formula, method, remark, result
Hg0.125Mg0.875S0.75Se0.25/InAs on CdSe(001), ML-HSE06 with spin–orbit coupling, this method failed a lab check, band offset CBM(InAs) − CBM(Hg0.125Mg0.875S0.75Se0.25) -0.92 eV
In0.0625Al0.875Ga0.0625Sb–InAs heterointerface on GaSb(001), ML-HSE06 with spin–orbit coupling, this method failed a lab check, band offset CBM(InAs) − CBM(In0.0625Al0.875Ga0.0625Sb) -1.40 eV